crystal & symmetry & system & functional & remark & result \\
\hline
Ni₂Y₄Zn₃ & Cmmm, orthorhombic & - & ML-GGA-PBEsol & - & bulk modulus 76 GPa \\
Ba2SnGeN & Pmmm & - & ML-r²SCAN & - & formation energy -0.7 eV per atom \\
62.5HfO₂-33.3SiO₂-4.2La₂O₃ glass (mol%) & - & - & ML-r2SCAN with HSE06's shift & a learned potential made the glass; this method failed a lab check & estimated Tauc gap 5.8 eV \\
CuGaIrMg & F4̄3m, cubic & (331) surface & ML-r²SCAN & - & surface energy 1.3 J/m² \\
R-3m MgAl2Se4(0001) on Pm-3m BaSnO3(100), fit 2 & - & - & ML-r2SCAN+rVV10 with HSE06 band edges & - & valence offset (film less substrate) 1.2 eV \\
Cd₂CuInS₆Te & Pca2₁, orthorhombic & migration of the indium interstitial, ion charge: 2, path: the easiest & ML-HSE06 on a learned potential's paths & - & migration barrier 0.6 eV \\
ordered Na₂Se₀.₅S₀.₅ & P4/mmm, tetragonal & - & ML-r²SCAN & without LO-TO splitting & highest zone-center phonon frequency 246 cm⁻¹ \\
BaO(100)/LaTaO₄(100), lattice match 2 & - & - & ML-r2SCAN+rVV10 & this method failed a lab check & work of separation 1.1 J/m² \\